Estimates for ideal, clean interfaces

With surrogate r2SCAN+rVV10, we obtain for a SrZnF4 (001)/Mg3NF3 (100) stack a work per unit area to separate the interface into two free surfaces of 0.9 J m⁻².